Machine-learning estimates, not calculations

Task: estimate the surrogate HSE06 hybrid DFT result for a Li interstitial adjacent to a Sr-for-Ga substitution in GaN (gallium nitride).
Answer: binding energy Eb (neutral pair from neutral constituents, positive = bound) 3.22 eV